Values estimated by a neural network for known or invented materials.

[ML-r2SCAN+rVV10] Sr4Mn4Bi4I3Cl in P-1: electron effective mass m* = 1.10 m₀